# Neural-network predictions for possibly hypothetical materials (not simulated directly)

Q: What does ML-r2SCAN+rVV10 give for melt-quenched amorphous Ta₂O₅/Bi₂O₃-doped TiO₂ (19.1 mol% Ta₂O₅ and 4.3 mol% Bi₂O₃) (remark: a learned potential made the glass)?
A: The density is 5.77 g/cm³.

Task: estimate the ML-r2SCAN+rVV10 result for amorphous Sn54Ga37W9 oxide (remark: a learned potential made the glass).
Answer: density 6.23 g/cm³

Q: What does ML-r2SCAN+rVV10 give for amorphous Ta90Cu10 oxide (remark: a learned potential made the glass)?
A: The density is 7.48 g/cm³.

Q: What does ML-r2SCAN+rVV10 give for melt-quenched amorphous GeO₂-Al₂O₃-TiO₂ (34.7 mol% TiO₂ and 19.8 mol% Al₂O₃, balance GeO₂) (remark: a learned potential made the glass)?
A: The density is 3.77 g/cm³.

Task: estimate the ML-r2SCAN+rVV10 result for amorphous W56Mg30Mn14 oxide (remark: a learned potential made the glass).
Answer: density 5.39 g/cm³

Task: estimate the ML-r2SCAN+rVV10 result for melt-quenched amorphous Nb₂O₅-B₂O₃-La₂O₃ (25 mol% B₂O₃ and 21 mol% La₂O₃, balance Nb₂O₅) (remark: a learned potential made the glass).
Answer: density 4.54 g/cm³

Task: estimate the ML-r2SCAN+rVV10 result for melt-quenched amorphous W₀.₇₇Si₀.₁₃Y₀.₁OxNy (N/(N+O) = 0.41) (remark: a learned potential made the glass).
Answer: density 7.08 g/cm³

Task: estimate the ML-r2SCAN+rVV10 result for melt-quenched amorphous Ag₂₀Se₇₅Si₅ (remark: a learned potential made the glass).
Answer: density 5.28 g/cm³